Estimates, from a fitted model

# ML-estimated thermal conductivity [W/m·K]; ML-estimated Debye temperature θ_D [K]; ML-estimated average atomic volume [Å³/atom]
SrIr2Al5 14.6, 330, 17.87
CdSe0.58S0.42 5.6, 190, 26.7
AlS 11.6, 320, 20.9
KAsS2 1.51, 190, 27.6
Na0.6Ag0.4F 2.20, 320, 13.47
HfTi2Si3 19.3, 540, 15.51
TlAsO2 1.60, 180, 18.57
Eu2SiO5 4.25, 400, 13.36
RbNaSe 1.27, 200, 30.8
Y0.995Nd0.005PO4 9.6, 560, 11.94
Cr2VN4 12.3, 680, 9.76
TiBiPb 7.0, 160, 24.7
Cs3Sm2I6Cl3 0.398, 120, 42.0
Rb2Cu3S4 1.58, 220, 22.1
Er2MgS4 3.19, 280, 23.9
GdTiSb0.95As0.05 7.0, 250, 23.7